Approximate values from a learned model for known or invented materials (not simulated directly).

At the ML-HSE06 level, MnSc2HfS6 [R3] shows a predicted electronic band gap of 2.4 eV.
According to ML-r2SCAN, Na$_{2}$CaMgV$_{2}$O$_{8}$ [Pmma, orthorhombic] has a modulus of elasticity in shear of 44 GPa.